Formula, Symmetry, Functional, Result
KMgAs, #129, ML-r²SCAN, frequency of the uppermost LO branch as q → 0 308 cm-1
Ag4Bi2Al3, #12, ML-r²SCAN, universal anisotropy index A^U 2.34
Na4Au4Ge12Ru7, #217, ML-r²SCAN, E_coh 4.21 eV atom⁻¹
Li2ZnSr, #216, ML-r²SCAN, estimated E_gap with SO coupling 0.01 eV